Cr10Ga8Co7Ni7 (Amm2) was studied in ML-r2SCAN, where its G equals 82 GPa. Within ML-HSE06 on a learned potential's paths, Va_O migration in rhombohedral zinc hafnium oxide (ZnHfO3) (No. 148) (ion charge: -2, path: the easiest) is found to have an activation barrier for hopping of 0.73 eV. The point defect Zn_Cd in tetragonal Cd5OS4 (No. 82) was studied in ML-HSE06 (remark: further charges may be stable), where its ε(0/-) − Ev equals 2.38 eV. melt-quenched amorphous As53Te35Se12 (at.%) was studied in ML-r2SCAN (remark: a learned potential made the glass), where its DC dielectric constant equals 20.4.